Estimated by a model fitted to DFT

{"compound": "diamond", "system": "complex of a N atom occupying a C site and interstitial F", "method": "ML-HSE06", "remark": "shallow levels aren't counted", "transition level above valence band (-1/-2) [eV]": 5.21}